Crystal  Symmetry  System  Method  Remark  (+1/0) charge transition level above the VBM [eV]
rhombohedral Pb₃Li₄O₈  R3̄m, no. 166  Li_Pb  ML-r2SCAN with HSE06 band edges  further charges may be stable  1.00
orthorhombic PbSr₃S₄  Pmmm, no. 47  O_S  ML-DD-RSH-CAM  further charges may be stable  0.08